Estimated by a model fitted to DFT

When Mo on interstitial sites in the +4 charge state in SiC (4H) is calculated with ML-predicted r2SCAN, the diffusion barrier is 2.61 eV.